A fitted model's guesses (not calculations):

## AgIr2Sn4 (R-3m), (11-20) surface
ML-RPBE results
RPBE adsorption energy of N: 1.04 eV

## I6SbY (C2), (10-1) surface
ML-RPBE results
RPBE adsorption energy of H: 1.22 eV

## C4MoNbTi3 (I4/m), (001) surface
ML-r2SCAN results
adsorption energy of H2O calculated with the r²SCAN functional: -0.73 eV

## IrO6Pb2 (P42/mnm), (110) surface
ML-RPBE results
RPBE adsorption energy of Cl: 0.21 eV

## Cu2NiO4 (C2/c), (20-1) surface
ML-r2SCAN results
adsorption energy of NH3 calculated with the r²SCAN functional: -1.44 eV

## As4Fe (C2221), (010) surface
ML-r2SCAN results
adsorption energy of OOH calculated with the r²SCAN functional: 3.38 eV

## AuBi2Te4 (R-3m), (0001) surface
ML-RPBE results
RPBE adsorption energy of H: 0.47 eV

## B3CuSc (R-3m), (0001) surface
ML-RPBE results
ΔE_ads(OH) at the RPBE level: 0.53 eV

## La2S5SnZn (Cmc21), (010) surface
ML-r2SCAN results
adsorption energy of CO calculated with the r²SCAN functional: -0.44 eV

## Al16Pd6Rh7 (Fm-3m), (111) surface
ML-r2SCAN results
adsorption energy of CO calculated with the r²SCAN functional: -1.49 eV

## CoZrSbO6 (P42nm), (110) surface
ML-r2SCAN results
adsorption energy of CH3 calculated with the r²SCAN functional: -0.51 eV

## double perovskite Ca2O6ScTa, (10-1) surface
ML-RPBE results
RPBE adsorption energy of C: 4.48 eV